Estimated by a model fitted to DFT

Q: What does surrogate HSE06 give for vacancy-mediated Hf_Ca (V_Ca partner) carrying total charge 0 in fluorite CaF2?
A: The kinetic barrier to long-range diffusion is 2.76 eV.